Task: estimate the ML-r²SCAN+rVV10 result for R-3m NaLuS2(10-14) on P42/nmc ZrO2(001) (remark: this method failed a lab check).
Answer: ideal work of separation (W_sep) 0.9 J m⁻²